At the ML-DFT-r2SCAN level, C$_{14}$H$_{11}$NO$_4$ in C2/c shows a vibrational free energy (298 K) of 189 meV/atom.
According to ML-r²SCAN+rVV10, NaI$_2$ in I4/mmm has a vibrational free energy (298 K) of -82 meV/atom.
At the ML-DFT-r2SCAN level, GaNbSe$_4$ in I4$_1$md shows a vibrational free energy (298 K) of -32 meV/atom.
According to ML-DFT-r2SCAN, Na$_4$SnSi$_2$O$_7$ in P$\bar{1}$ has a vibrational free energy (298 K) of 40 meV/atom.
At the ML-r²SCAN+rVV10 level, Ca$_9$Be$_3$In$_6$P$_{14}$ in Iba2 shows a vibrational free energy (298 K) of -3 meV/atom.
According to ML-DFT-r2SCAN, Dy$_9$Ag$_9$As$_{16}$Ru in C2/m has a vibrational free energy (298 K) of -45 meV/atom.
According to ML-r²SCAN+rVV10, Ba6Lu2Al2Tl2Se13 in P-1 has a vibrational free energy (298 K) of -56 meV/atom.
According to ML-r²SCAN+rVV10, mercury(I) molybdate (Hg$_2$MoO$_4$) in C2/c has a vibrational free energy (298 K) of 9 meV/atom.
According to ML-r²SCAN+U, Ca$_4$CrO$_6$ in R$\bar{3}$c has a vibrational free energy (298 K) of 33 meV/atom.
At the ML-DFT-r2SCAN level, Dy3Cu7SiAg3Ge3 in P4mm shows a vibrational free energy (298 K) of -36 meV/atom.
According to ML-DFT-r2SCAN, LuGa$_7$O$_{12}$ in I2$_1$2$_1$2$_1$ has a vibrational free energy (298 K) of 47 meV/atom.
At the ML-DFT-r2SCAN level, K2Fe4Cu2SiSe10 in Pna21 shows a vibrational free energy (298 K) of -36 meV/atom.